MgCuAgGa (space group F-43m) | ML-DFT (r2SCAN) | cohesive energy E_c including the spin-orbit interaction: 2.9 eV/atom
titanium zinc silicide (Ti3Zn2Si) (space group Cmmm) | ML-DFT (r2SCAN) | cohesive energy E_c including the spin-orbit interaction: 4.0 eV/atom
intermetallic HfNiV4 (space group Pmma) | ML-DFT (r2SCAN) | cohesive energy E_c including the spin-orbit interaction: 5.0 eV/atom
cadmium americium tantalum oxide (Cd2AmTaO6) (space group R-3) | ML-DFT (r2SCAN) | cohesive energy E_c including the spin-orbit interaction: 5.3 eV/atom
Ca3O2I2 (space group Pnma) | ML-r²SCAN+rVV10 | cohesive energy E_c including the spin-orbit interaction: 4.7 eV/atom
NaLaSbH (space group P1) | ML-DFT (r2SCAN) | cohesive energy E_c including the spin-orbit interaction: 3.3 eV/atom
Nb3Ni3BIr3 (space group R-3m) | ML-DFT (r2SCAN) | cohesive energy E_c including the spin-orbit interaction: 6.3 eV/atom
intermetallic RhTaPd2 (space group P4/mmm) | ML-DFT (r2SCAN) | cohesive energy E_c including the spin-orbit interaction: 5.8 eV/atom